# Learned estimates of DFT results

RhTaO4 (space group P2/c) | ML-DFT-HSE06 | estimated band gap 2.65 eV
triclinic Ag7AlP2O10 (space group P-1, #2) | ML-DFT-HSE06 | estimated band gap 1.71 eV
rhombohedral Mg3ZnTe4 (space group R-3m, #166) | ML-DFT-HSE06 | estimated band gap 0.73 eV
MnTa3S8 (space group P63mc) | ML-DFT-HSE06 | estimated band gap 0.00 eV
tetragonal CrVO2ClF (space group I4/m, #87) | ML-DFT-HSE06 | estimated band gap 2.69 eV
monoclinic Li4BeF6 (space group Cc, #9) | ML-DFT-HSE06 | estimated band gap 10.10 eV
rhombohedral Ba2Ca3O5 (space group R-3m, #166) | ML-DFT-HSE06 | estimated band gap 3.90 eV
In4MgAs3 (space group P63/mmc) | ML-DFT-HSE06 | estimated band gap 0.00 eV
C6H9ClN2 (space group P-1) | ML-DFT-HSE06 | estimated band gap 4.46 eV
trigonal Sr3Cr2WO9 (space group P-3m1, #164) | ML-DFT-HSE06 | estimated band gap 3.14 eV
orthorhombic SrSn3S4 (space group Pccn, #56) | ML-G0W0 with spin-orbit coupling | estimated band gap 1.51 eV
triclinic NaZr7O16 (space group P1, #1) | ML-PBE0 | estimated band gap 3.02 eV
orthorhombic CeMg(PO4)2 (space group Cmc21, #36) | ML-DFT-HSE06 | estimated band gap 2.83 eV
monoclinic C10H8Pu2N2O2Ra (space group C2/c, #15) | ML-DFT-HSE06 | estimated band gap 2.95 eV
Tb3Sc3C2Br5F5 (space group P4mm) | ML-DFT-HSE06 (remark: 4f levels left out) | estimated band gap 1.91 eV
triclinic Ga6SbIO14F2 (space group P1, #1) | ML-DFT-HSE06 | estimated band gap 2.31 eV